ML-r²SCAN predicts that a dilute Co solute in Mn in P4132 has an enthalpy of dissolution of the solute from its elemental form of -0.2 eV. ML-HSE predicts that a vacant Mg site in monoclinic Mg(IO3)2 in Cm (remark: further charges may be stable) has a (+/0) donor level above the valence band of 1.0 eV. ML-r²SCAN predicts that amorphous Mn63Ni29Ta8 (remark: a learned potential made the glass; the modulus is about 15% above a fully relaxed glass's) has a modulus of elasticity in tension of 116 GPa. ML-HSE predicts that H at an interstitial site in triclinic SiOCl2 in P-1 (remark: further charges may be stable) has a (+/0) donor level above the valence band of 4.0 eV.